Surrogate-model predictions

Formula; Functional; Remark; W_sep [J/m2]
WSi2(001) on top of SrMg2N2(10-11); surrogate r2SCAN+rVV10; this method failed a lab check: work of separation; 1.25
ErMg(110) on top of CrO2(110); surrogate r2SCAN+rVV10; -; 4.6
I4/mmm ZrH2(101) on Pnma Pt2Ge3(001); surrogate r2SCAN+rVV10; -; 2.21
Ca2AsI(10-14) on top of NaF(100); surrogate r2SCAN+rVV10; -; 0.53
K2UO4(001) on top of Ba2In2O5(100); surrogate r2SCAN+rVV10; -; 0.87
Cmcm ZrSi2(010) on Im-3m Na(100); surrogate r2SCAN+rVV10; -; 1.2
Al(110) on top of Cr3C2(100); surrogate r2SCAN+rVV10; -; 4.04
Pd3Sn(100) on top of BaTe3(001); surrogate r2SCAN+rVV10; this method failed a lab check: work of separation; 1.93
Pm-3m PdCu3(111) on P63/mmc AlTi4N3(0001); surrogate r2SCAN+rVV10; -; 4.48
VTc(111) on top of Y3TaO7(110); surrogate r2SCAN+rVV10; this method failed a lab check: work of separation; 2.1
Ti(0001) on top of NbGa3(112); surrogate r2SCAN+rVV10; -; 3.91
YPt3(110) on top of hexagonal GaN(11-20); surrogate r2SCAN+rVV10; this method failed a lab check: work of separation; 2.58
Pt2Ge(10-10) on top of TiC(100); surrogate r2SCAN+rVV10; -; 3.05
I4/mcm V5Si3(100) on R-3m KLuS2(0001); surrogate r2SCAN+rVV10; this method failed a lab check: work of separation; 0.49
Pd3Te2(021) on top of t-HfO2(001); surrogate r2SCAN+rVV10; this method failed a lab check: work of separation; 0.38
Mo3Si(111) on top of Sn(101); surrogate r2SCAN+rVV10; -; 3.12
Fd-3m NdPt2(110) on P6422 TaSi2(10-10); surrogate r2SCAN+rVV10; -; 3.81
V3S(101) on top of HfMo2(111); surrogate r2SCAN+rVV10; -; 4.61
Sb(0001) on top of ZrH2(101); surrogate r2SCAN+rVV10; -; 0.81
Fm-3m HfB12(111) on Fm-3m BaF2(111); surrogate r2SCAN+rVV10; this method failed a lab check: work of separation; 0.73
ZrC(100) on top of BaHBr(001); surrogate r2SCAN+rVV10; this method failed a lab check: work of separation; 0.39
P4/mmm TiAl(001) on Fm-3m Cu(100); surrogate r2SCAN+rVV10; -; 3.97
Hf3Ge2(111) on top of LuMg(100); surrogate r2SCAN+rVV10; -; 2.95
Pnma MoO3(100) on Fm-3m LaP(100); surrogate r2SCAN+rVV10; -; 0.88